Estimated by a model fitted to DFT

ML-r2SCAN predicts that mobile interstitial P in charge state +1 in quartz-type GeO2 has a kinetic barrier to long-range diffusion of 1.33 eV.

surrogate HSE06 gives Li on B moving with a neighbouring V_B in the -3 charge state in BAs [F-43m] (zinc-blende) a long-range migration barrier of 3.56 eV.

ML-predicted r2SCAN gives S substituting Te and migrating via a Te vacancy in charge state +1 in CdTe [F-43m] (zinc-blende) a migration enthalpy of 1.39 eV.

surrogate r2SCAN gives Fe in interstitial configuration in the +3 charge state in SnO [P4/nmm] (tetragonal) a migration energy of 0.72 eV.

ML-predicted r2SCAN predicts that N in interstitial configuration in the +1 charge state in θ-Al2O3 has a diffusion barrier of 1.74 eV.

ML-r2SCAN predicts that In hopping via vacancies in NiSi2 [Fm-3m] (fluorite-type, on Si's site, paired with a vacancy of Si) has a migration barrier of 1.97 eV.

ML-r2SCAN gives O-site N with an adjacent O vacancy in charge state +3 in LiTaO3 [R3c] (rhombohedral) a migration barrier of 1.58 eV.

surrogate r2SCAN predicts that Sn_i [+4] in In0.5Ga0.5As, with In and Ga in alternate (001) planes (the real alloy is mostly random) has a hopping barrier for long-range diffusion of 1.48 eV.

ML-predicted r2SCAN predicts that Li on Y moving with a neighbouring V_Y [-5] in YOF (rhombohedral) has a migration barrier of 2.42 eV.

ML-predicted r2SCAN gives Ga-site La with an adjacent Ga vacancy in charge state -3 in Ga2O3 [C2/m] (β-phase) a diffusion barrier of 2.33 eV.

surrogate r2SCAN gives Ta(i) [0] in wurtzite AlN a kinetic barrier to long-range diffusion of 1.7 eV.

ML-r2SCAN predicts that interstitial As diffusion in BeO [P63mc] (wurtzite, charge -1) has a migration barrier of 1.23 eV.

surrogate DFT (r2SCAN) predicts that migration of the vanadium interstitial in ordered crystalline ZnGaInO4 (q = +1) has a migration barrier of 0.87 eV.

estimated r2SCAN predicts that Cd on the Si site paired with a Si vacancy with charge -4 in SiC [P63mc] (4H) has a hopping barrier for long-range diffusion of 3.59 eV.

surrogate HSE06 gives Sn atom at an interstitial site, q = 0 in WSe2 (bulk 2H) an activation energy for migration of 1.18 eV.

surrogate HSE06 predicts that the W interstitial in charge state +1 in Cu2O [Pn-3m] (cuprite) has a migration enthalpy of 1.01 eV.

ML-estimated HSE06 gives interstitial Hf carrying total charge +2 in zinc-blende ZnS a hopping barrier for long-range diffusion of 1.32 eV.

ML-predicted HSE06 predicts that Fe_Hf–V_Hf pair [0] in HfO2 (polar orthorhombic) has an activation energy for migration of 2.74 eV.

ML-r2SCAN gives Se(i) carrying total charge -2 in LaAlO3 [R-3c] (rhombohedral) a kinetic barrier to long-range diffusion of 1.46 eV.

ML-r2SCAN gives the Hf interstitial [+2] in ZnSe [F-43m] (zinc-blende) a migration energy of 1.35 eV.

ML-predicted r2SCAN gives Lu_int in the +1 charge state in ZrO2 [P21/c] (monoclinic) a long-range migration barrier of 2.38 eV.

ML-predicted HSE06 gives N interstitial in charge state +1 in zinc-blende ZnTe a migration enthalpy of 0.9 eV.

surrogate HSE06 gives interstitial H atoms carrying total charge -1 in In2O3 [Ia-3] (bixbyite) a diffusion barrier of 1.31 eV.

ML-estimated r2SCAN predicts that interstitially diffusing Br with charge +3 in anatase TiO2 has a migration barrier of 1.33 eV.